Machine-learning estimates, not calculations

β-Ga2O3, tin substituting for gallium next to interstitial lithium by ML-HSE06 (remark: shallow levels aren't counted) => E(+2/0) − E_VBM 4.13 eV
4H-SiC [P63mc], first-neighbour pair formed by the Na_i defect and the Mg_C substitutional defect by ML-predicted HSE06 (remark: shallow levels aren't counted) => E(+3/+2) − E_VBM 0.12 eV
m-HfO2, first-neighbour pair formed by a single Sr atom replacing Hf and the Ba_Hf substitutional defect by surrogate HSE06 (remark: shallow levels aren't counted) => -2/-4 level, VBM-referenced 2.27 eV
hafnon, HfSiO4, Ga on O's site next to Te on O's site by surrogate HSE06 (remark: shallow levels aren't counted) => E(-2/-3) − E_VBM 6.03 eV
rutile (TiO2), Al replacing a Ti atom next to C replacing a Ti atom by estimated HSE06 (remark: shallow levels aren't counted) => thermodynamic +2/+1 level above the valence band 0.42 eV
α-quartz SiO2, C at a site normally held by Si adjacent to the O_Si substitutional defect by surrogate HSE06 (remark: shallow levels aren't counted) => ε(+1/0) above the valence band maximum 2.27 eV
β-Si3N4, nearest-neighbour configuration of the Fe_i defect and Hf at a site normally held by Si by estimated HSE06 (remark: shallow levels aren't counted) => energy of the +1/0 transition above the valence band top 2.91 eV
monoclinic ZrO2 [P21/c], C on Zr's site next to N on O's site by surrogate HSE06 (remark: shallow levels aren't counted) => transition level above valence band (+5/+4) 0.96 eV
Hf0.5Zr0.5O2 in hafnia's polar orthorhombic form, with Hf and Zr in alternate (001) planes, Be_Zr substitutional defect as a nearest neighbour of Si at a site normally held by Hf by surrogate HSE06 (remark: shallow levels aren't counted) => transition level above valence band (-2/-4) 5.27 eV
h-BN, nearest-neighbour pair of a single I atom replacing N and one Zn atom in place of a host B atom by ML-estimated HSE06 (remark: shallow levels aren't counted) => ε(+2/+1) referenced to the valence band edge 0.29 eV
α-Al2O3, first-neighbour pair formed by a vacancy left by a missing O atom and B occupying one Al site by ML-estimated HSE06 (remark: shallow levels aren't counted) => E(+1/0) − E_VBM 4.42 eV
fluorite CeO2, Sn on Ce's site next to Ti on Ce's site by ML-predicted HSE06 (remark: shallow levels aren't counted) => 0/-1 charge-state transition energy above the VBM 3.19 eV
zinc-blende GaAs [F-43m], complex of Se at an As site and an extra, interstitial N atom by estimated HSE06 (remark: shallow levels aren't counted) => +1/0 level, VBM-referenced 0.14 eV
wurtzite AlN, Zn on Al's site next to interstitial Na by estimated HSE06 (remark: shallow levels aren't counted) => thermodynamic +1/0 level above the valence band 0.34 eV
quartz-type GeO2, single Cu interstitial next to a single Be atom replacing Ge by ML-predicted HSE06 (remark: shallow levels aren't counted) => ε(+1/0) − E_V 1.64 eV
crystalline InGaZnO4, with Ga and Zn ordered in rows, complex of substitutional Mg on the In sublattice and substitutional N on the O sublattice by ML-predicted HSE06 (remark: shallow levels aren't counted) => location of ε(+3/-1) above the valence band edge 1.56 eV